Crystal, Space group, Theory, Result
Co2 Pd1 Rh1 Ti2 Zn2, "P-4m2, No. 115", ML-r²SCAN, bulk modulus 171 GPa
Ac2 Li6 O10 Sn1 Sr1, "P1, No. 1", ML-r²SCAN, static permittivity 16.9